At the ML-r2SCAN with HSE06 band edges level, AlGaN₂ (101̄0) with an Ag overlayer (remark: this method failed a lab check) shows an n-type Schottky barrier of 2.17 eV.
According to ML-r2SCAN with HSE06 band edges, Si (111) with a TaB overlayer (remark: this method failed a lab check) has an n-type Schottky barrier of 0.55 eV.